Predictions of a model fitted to DFT for materials that may not exist:

## BaAgAs (10-11) [P6_3/mmc, no. 194], from the bulk band edges
ML-r2SCAN meta-GGA results
ionization energy: 2.24 eV

## ScBO2Se (1 1 0) [Cmc2_1, no. 36], from the bulk band edges
ML-HSE06 hybrid DFT results
ionization energy: 6.08 eV

## SrSc2O4 (strontium scandate) [Pnma, no. 62], (0 0 1) surface plane, from the bulk band edges
ML-r2SCAN meta-GGA results
ionization energy: 5.69 eV

## CsFeO2 [P212121], (001) surface, from the bulk band edges
ML-HSE06 hybrid DFT results
ionization energy: 4.70 eV